Surrogate-model predictions

{"compound": "Lu2O3 (110) (Ia-3)/Y2O3 (110) (Ia-3) junction", "method": "estimated r2SCAN+rVV10", "work per unit area to separate the interface into two free surfaces [J/m^2]": 2.8}
{"compound": "CdSe (11-20) (P63mc)/CuSbS2 (001) (Pnma) junction", "method": "estimated r2SCAN+rVV10", "work per unit area to separate the interface into two free surfaces [J/m^2]": 0.3}
{"compound": "Pmmn Ag3Sn(100) on Fd-3m PrMg2(111)", "method": "estimated r2SCAN+rVV10", "work per unit area to separate the interface into two free surfaces [J/m^2]": 2}
{"compound": "P6/mmm AlB2(0001) on Fm-3m TiN(100)", "method": "estimated r2SCAN+rVV10", "work per unit area to separate the interface into two free surfaces [J/m^2]": 1.9}
{"compound": "Y (0001)/rock salt-structured ZrC (001)", "method": "estimated r2SCAN+rVV10", "remark": "this method has passed no lab check, and failed one on pairs that react", "reversible work per unit area to separate the interface into two free surfaces [J/m^2]": 2.6}
{"compound": "P21/c Co2Al9(001) on I4/mmm Ba2ZrO4(001)", "method": "estimated r2SCAN+rVV10", "remark": "this method failed a lab check: work of separation", "work per unit area to separate the interface into two free surfaces [J/m^2]": 1.5}
{"compound": "AlP (111)A (F-43m)/Cu2MgSiSe4 (010) (Pmn21) junction", "method": "estimated r2SCAN+rVV10", "work per unit area to separate the interface into two free surfaces [J/m^2]": 0.8}
{"compound": "Nb3Au (110) (Pm-3n)/Mo (100) (Im-3m) junction", "method": "estimated r2SCAN+rVV10", "work per unit area to separate the interface into two free surfaces [J/m^2]": 4.8}
{"compound": "Pnma CaTiO3(010) on F-43m ZnS(110)", "method": "estimated r2SCAN+rVV10", "work per unit area to separate the interface into two free surfaces [J/m^2]": 0.8}
{"compound": "Cmcm YGe3(010) on R-3m Ba3As2O8(01-12)", "method": "estimated r2SCAN+rVV10", "remark": "this method failed a lab check: work of separation", "work per unit area to separate the interface into two free surfaces [J/m^2]": 1.1}
{"compound": "PdTe (0001) (P63/mmc)/Pr2O2S (0001) (P-3m1) junction", "method": "estimated r2SCAN+rVV10", "remark": "this method failed a lab check: work of separation", "work per unit area to separate the interface into two free surfaces [J/m^2]": 1}
{"compound": "NbRu (111) (P4/mmm)/ScPtSb (110) (F-43m) junction", "method": "estimated r2SCAN+rVV10", "remark": "this method failed a lab check: work of separation", "work per unit area to separate the interface into two free surfaces [J/m^2]": 3.2}
{"compound": "Nb5Se4 (110) (I4/m)/PrCd (100) (Pm-3m) junction", "method": "estimated r2SCAN+rVV10", "work per unit area to separate the interface into two free surfaces [J/m^2]": 1.7}
{"compound": "NbAs (001) (I41md)/Hf2N2S (01-11) (P-3m1) junction", "method": "estimated r2SCAN+rVV10", "remark": "this method failed a lab check: work of separation", "work per unit area to separate the interface into two free surfaces [J/m^2]": 2.5}
{"compound": "Ni3S2 (10-11) (R32)/Si (111) (Fd-3m) junction", "method": "estimated r2SCAN+rVV10", "remark": "this method failed a lab check: work of separation", "work per unit area to separate the interface into two free surfaces [J/m^2]": 1.9}
{"compound": "P4/nmm InBi(001) on Fm-3m Cs2PtCl6(110)", "method": "estimated r2SCAN+rVV10", "remark": "this method failed a lab check: work of separation", "work per unit area to separate the interface into two free surfaces [J/m^2]": 0.2}
{"compound": "InBi (001) (P4/nmm)/FeNi3 (110) (Pm-3m) junction", "method": "estimated r2SCAN+rVV10", "work per unit area to separate the interface into two free surfaces [J/m^2]": 1.9}
{"compound": "HfIr3 (110) (Pm-3m)/Ta2C (0001) (P-3m1) junction", "method": "estimated r2SCAN+rVV10", "work per unit area to separate the interface into two free surfaces [J/m^2]": 6.7}
{"compound": "Al2Ge2O7 (110) (C2/c)/Na2PtO2 (011) (Immm) junction", "method": "estimated r2SCAN+rVV10", "work per unit area to separate the interface into two free surfaces [J/m^2]": 1.7}
{"compound": "Ru4Si3 (001) (Pnma)/Bi (01-12) (R-3m) junction", "method": "estimated r2SCAN+rVV10", "work per unit area to separate the interface into two free surfaces [J/m^2]": 2}
{"compound": "BaO (100) (Fm-3m)/KCl (100) (Fm-3m) junction", "method": "estimated r2SCAN+rVV10", "work per unit area to separate the interface into two free surfaces [J/m^2]": 0.3}
{"compound": "V(110) on Sc-ended ScB2(0001) (aluminium diboride structure)", "method": "estimated r2SCAN+rVV10", "remark": "this method has passed no lab check, and failed one on pairs that react", "reversible work per unit area to separate the interface into two free surfaces [J/m^2]": 3.6}
{"compound": "Cu2GeTe3 (010) (Imm2)/Al2O3 (100) (C2/m) junction", "method": "estimated r2SCAN+rVV10", "remark": "this method failed a lab check: work of separation", "work per unit area to separate the interface into two free surfaces [J/m^2]": 0.3}
{"compound": "PrCd (110) (Pm-3m)/Ti2GaN (10-10) (P63/mmc) junction", "method": "estimated r2SCAN+rVV10", "work per unit area to separate the interface into two free surfaces [J/m^2]": 1.7}
{"compound": "Co2FeAl (100) (Fm-3m)/Ni3Se2 (01-12) (R32) junction", "method": "estimated r2SCAN+rVV10", "work per unit area to separate the interface into two free surfaces [J/m^2]": 2.9}
{"compound": "ThRh3 (110) (Pm-3m)/ZnAl2O4 (110) (Fd-3m) junction", "method": "estimated r2SCAN+rVV10", "remark": "this method failed a lab check: work of separation", "work per unit area to separate the interface into two free surfaces [J/m^2]": 2}
{"compound": "LaSb (100) (Fm-3m)/BiVO4 (11-1) (C2/c) junction", "method": "estimated r2SCAN+rVV10", "remark": "this method failed a lab check: work of separation", "work per unit area to separate the interface into two free surfaces [J/m^2]": 1.1}
{"compound": "LaS (100) (Fm-3m)/Hf5Te4 (110) (I4/m) junction", "method": "estimated r2SCAN+rVV10", "work per unit area to separate the interface into two free surfaces [J/m^2]": 0.9}
{"compound": "P63/mmc Tm(10-11) on Fm-3m HfN(100)", "method": "estimated r2SCAN+rVV10", "work per unit area to separate the interface into two free surfaces [J/m^2]": 2.5}
{"compound": "Pbam Ti9Se2(100) on P63/mmc Ti(0001)", "method": "estimated r2SCAN+rVV10", "work per unit area to separate the interface into two free surfaces [J/m^2]": 4}
{"compound": "Ni(111) on MoO2(010) (tugarinovite structure)", "method": "estimated r2SCAN+rVV10", "remark": "this method has passed no lab check, and failed one on pairs that react", "reversible work per unit area to separate the interface into two free surfaces [J/m^2]": 1.9}
{"compound": "Im-3m Fe(100) on Imm2 Cu2GeTe3(121)", "method": "estimated r2SCAN+rVV10", "work per unit area to separate the interface into two free surfaces [J/m^2]": 2.3}